# ML estimates for real and hypothetical materials (not simulated directly)

We ran ML-r²SCAN+rVV10 on CuPdBrCl3 (space group Pbam) and found that its cohesive energy per atom with spin-orbit coupling (SOC) is 2.97 eV per atom.